Machine-learning estimates, not calculations

Calculations on a complex of a Fe atom occupying a Cd lattice site and a C atom occupying a Te lattice site in cadmium(II) telluride with estimated HSE06 hybrid DFT (remark: shallow levels aren't counted) yield a (+/0) thermodynamic transition level below the conduction band edge of 1.42 eV.
Calculations on a complex of a native N interstitial and a Sn atom occupying a Ga lattice site in gallium mononitride with estimated HSE06 hybrid DFT yield a binding energy of the complex for neutral pair from neutral constituents (isolated defects minus complex) of 1.28 eV.
Calculations on a complex of a H interstitial and a B atom occupying an Y lattice site in cubic yttrium sesquioxide (Ia3̄, No. 206) with ML-HSE06 hybrid DFT yield a binding energy of the complex for n-type limit, E_F = E_c (isolated defects minus complex) of 0.27 eV.
Calculations on Ga on Mo's site next to Nb on Mo's site in 2H-MoS2 (P63/mmc) with ML-predicted HSE06 hybrid DFT (remark: shallow levels aren't counted) yield a (2−/3−) thermodynamic transition level above the valence band edge of 0.96 eV.
Calculations on a complex of a Sc atom occupying a Ga lattice site and a Mg atom occupying a Ga lattice site in beta-gallium sesquioxide (C2/m, No. 12) with ML-HSE06 hybrid DFT yield a binding energy of the complex for (Mg_Ga-Sc_Ga)⁰ formed from Mg_Ga⁰ + Sc_Ga⁰ (isolated defects minus complex) of 0.06 eV.
Calculations on a complex of a Ti atom occupying a Mg lattice site and a S atom occupying an O lattice site in magnesium monoxide with ML-estimated HSE06 hybrid DFT (remark: shallow levels aren't counted) yield a (2+/+) thermodynamic transition level above the valence band edge of 3.13 eV.
Calculations on a complex of a Cr interstitial and a Ti atom occupying a Zr lattice site in monoclinic zirconium(IV) oxide (P2₁/c, No. 14) with ML-HSE06 hybrid DFT yield a binding energy of the complex for (Ti_Zr-Crᵢ)³⁺ formed from Ti_Zr⁰ + Crᵢ³⁺ (isolated defects minus complex) of 0.43 eV.
With surrogate HSE06 hybrid DFT, we obtain for a complex of a vanadium interstitial and a H interstitial in α-quartz germanium(IV) oxide a binding energy of the complex for (Hᵢ-vanadiumᵢ)⁰ formed from Hᵢ⁻ + vanadiumᵢ⁺ (isolated defects minus complex) of 2.18 eV.
Calculations on Ti on Hf's site next to interstitial Ni in monoclinic HfO2 (P21/c) with ML-estimated HSE06 hybrid DFT yield a binding energy of the complex for (Ti_Hf-Niᵢ)⁻ formed from Ti_Hf⁻ + Niᵢ⁰ (isolated defects minus complex) of 0.54 eV.
Calculations on a complex of a F atom occupying a S lattice site and a Ca atom occupying a W lattice site in 2H-tungsten(IV) sulfide (P6₃/mmc, No. 194) with estimated HSE06 hybrid DFT yield a binding energy of the complex for neutral pair from neutral constituents (isolated defects minus complex) of 2.54 eV.
With estimated HSE06 hybrid DFT, we obtain for a complex of a Ni interstitial and an O atom occupying a F lattice site in fluorite calcium difluoride a binding energy of the complex for n-type limit, E_F = E_c (isolated defects minus complex) of -0.08 eV.
Calculations on a complex of a F interstitial and a Si atom occupying a Hf lattice site in hafnium zirconate (Pc, No. 7) (compositionally ordered alloy) with estimated HSE06 hybrid DFT yield a binding energy of the complex for (Si_Hf-Fᵢ)⁺ formed from Si_Hf⁺ + Fᵢ⁰ (isolated defects minus complex) of 0.66 eV.
Calculations on interstitial Mn next to interstitial O in diamond cubic Si (Fd-3m) with surrogate HSE06 hybrid DFT (remark: shallow levels aren't counted) yield a (2+/+) thermodynamic transition level above the valence band edge of 0.2 eV.
Calculations on the S–vacancy pair moving on the C sublattice in diamond-cubic carbon (+1 charge state) with ML-estimated r2SCAN meta-GGA yield a migration barrier of 7.69 eV.
With ML-HSE06 hybrid DFT, we obtain for a complex of a Co interstitial and an O atom occupying a P lattice site in gallium monophosphide a binding energy of the complex for (O_P-Coᵢ)⁰ formed from O_P⁻ + Coᵢ⁺ (isolated defects minus complex) of 1.35 eV.
Calculations on the Te–vacancy pair in germanium with estimated HSE06 hybrid DFT yield a binding energy of the complex for neutral pair from neutral constituents (isolated defects minus complex) of 3.06 eV.
Calculations on a complex of a Nb atom occupying an In lattice site and a Mo atom occupying an In lattice site in cubic diindium trioxide with ML-predicted HSE06 hybrid DFT yield a binding energy of the complex for n-type limit, E_F = E_c (isolated defects minus complex) of -0.54 eV.
Calculations on diffusion of interstitial N in θ-aluminum(III) oxide (+3 charge state) with ML-HSE06 hybrid DFT yield a migration barrier of 1.26 eV.
Calculations on Cu migration by the vacancy mechanism in SiC (F-43m) (3C, on Si's site, paired with a vacancy of Si, charge +1) with ML-estimated r2SCAN meta-GGA yield a migration barrier of 4.48 eV.
With surrogate HSE06 hybrid DFT, we obtain for C on As's site next to I on As's site in zinc-blende GaAs (F-43m) a binding energy of the complex for p-type limit, E_F = E_v (isolated defects minus complex) of 0.6 eV.
Calculations on a complex of a Lu atom occupying a Si lattice site and a Ga atom occupying an O lattice site in low quartz (silicon(IV) oxide) with ML-predicted HSE06 hybrid DFT yield a binding energy of the complex for neutral pair from neutral constituents (isolated defects minus complex) of 4.38 eV.
With surrogate HSE06 hybrid DFT, we obtain for the Se–vacancy pair moving on the O sublattice in zircon-type hafnium(IV) silicate (-2 charge state) a migration barrier of 4.67 eV.
With ML-r2SCAN meta-GGA, we obtain for the S–vacancy pair moving on the Co sublattice in hcp cobalt metal a migration barrier of 0.82 eV.
Calculations on a complex of a Sc atom occupying an Al lattice site and a Cd atom occupying an Al lattice site in aluminium nitride with ML-HSE06 hybrid DFT yield a binding energy of the complex for (Cd_Al-Sc_Al)⁻ formed from Cd_Al⁻ + Sc_Al⁰ (isolated defects minus complex) of 0.03 eV.
With ML-predicted HSE06 hybrid DFT, we obtain for a complex of a Fe interstitial and a C atom occupying a N lattice site in β-trisilicon tetranitride (remark: shallow levels aren't counted) a (2+/+) thermodynamic transition level above the valence band edge of 0.89 eV.
Calculations on a complex of a Cl interstitial and a Sc atom occupying a Ti lattice site in anatase (titanium(IV) oxide) with ML-predicted HSE06 hybrid DFT yield a binding energy of the complex for (Sc_Ti-Clᵢ)⁰ formed from Sc_Ti⁻ + Clᵢ⁺ (isolated defects minus complex) of 0.34 eV.
With ML-predicted r2SCAN meta-GGA, we obtain for diffusion of interstitial S in wurtzite beryllium monoxide (neutral) a migration barrier of 1.51 eV.
Calculations on vanadium migration by the interstitial mechanism in InGaZnO4 (P2/m) (ordered crystalline, charge +3) with ML-r2SCAN meta-GGA yield a migration barrier of 1.1 eV.
Calculations on a complex of a Cd atom occupying a Cu lattice site and an As atom occupying a Cu lattice site in red copper oxide (Pn3̄m, No. 224) with ML-estimated HSE06 hybrid DFT yield a binding energy of the complex for neutral pair from neutral constituents (isolated defects minus complex) of 0.35 eV.
With ML-r2SCAN meta-GGA, we obtain for diffusion of interstitial C in zinc monoxide (neutral) a migration barrier of 1.42 eV.
Calculations on a complex of a Co interstitial and a S atom occupying a Si lattice site in zinc-blende SiGe (compositionally ordered alloy) with ML-HSE06 hybrid DFT yield a binding energy of the complex for (S_Si-Coᵢ)⁺ formed from S_Si⁰ + Coᵢ⁺ (isolated defects minus complex) of 0.6 eV.
With surrogate r2SCAN meta-GGA, we obtain for diffusion of interstitial Ge in tetragonal tin(II) oxide (-2 charge state) a migration barrier of 0.9 eV.